Estimates from a network trained on simulations for materials that may not exist:

Calculations on the orthorhombic Ba4In2O7(021) surface (space group Cmcm) (from the bulk band edges) with ML-r2SCAN+rVV10 yield a valence band maximum below the vacuum level of 3.27 eV.
With ML-hybrid DFT (HSE06), we obtain for the (111) surface of Al7W8MoO32 (space group Cm) (from the bulk band edges) a valence band maximum below the vacuum level of 5.81 eV.
With ML-DFT (r2SCAN), we obtain for the orthorhombic LiCuUS3(001) surface (space group Cmcm) (from the bulk band edges) a valence band maximum below the vacuum level of 4.81 eV.
Calculations on the (110) surface of HfTiO4 (space group I41/a) (from the bulk band edges) with ML-DFT (r2SCAN) yield a valence band maximum below the vacuum level of 7.58 eV.
Calculations on the triclinic SrMnNpO5(011) surface (space group P-1) (from the bulk band edges) with ML-r2SCAN+U yield a valence band maximum below the vacuum level of 4.76 eV.
With ML-hybrid DFT (HSE06), we obtain for the monoclinic hafnium fluoride(010) surface (space group P21/c) (from the bulk band edges) a valence band maximum below the vacuum level of 11.90 eV.
Calculations on the (100) surface of SnSeS (space group P21/m) (from the bulk band edges) with ML-r2SCAN+rVV10 yield a valence band maximum below the vacuum level of 6.36 eV.
With ML-hybrid DFT (HSE06), we obtain for the orthorhombic SrCuScS3(001) surface (space group Cmcm) (from the bulk band edges) a valence band maximum below the vacuum level of 5.19 eV.
Calculations on the triclinic GeAs2O7(110) surface (space group P-1) (from the bulk band edges) with ML-hybrid DFT (HSE06) yield a valence band maximum below the vacuum level of 10.88 eV.
Calculations on the monoclinic bismuth tin oxide(110) surface (space group C2/m) (from the bulk band edges) with ML-hybrid DFT (HSE06) yield a valence band maximum below the vacuum level of 6.78 eV.
With ML-DFT (r2SCAN), we obtain for the (112) surface of K2MgB4N4H20 (space group I41/a) (from the bulk band edges) a valence band maximum below the vacuum level of 6.28 eV.
With ML-hybrid DFT (HSE06), we obtain for the (001) surface of Ba2PN3 (space group Cmce) (from the bulk band edges) a valence band maximum below the vacuum level of 3.07 eV.